At the ML-r2SCAN+rVV10 with HSE06 band edges level, a Nb (110)/rutile-type SnO2 (110) stack shows an n-SBH of -0.5 eV.